Machine-learning estimates, not calculations

Task: estimate the ML-predicted HSE06 result for a Zn atom occupying a C site paired with an extra, interstitial Cr atom in 4H-SiC (remark: shallow levels aren't counted).
Answer: +1/0 charge-state transition energy above the VBM 0.91 eV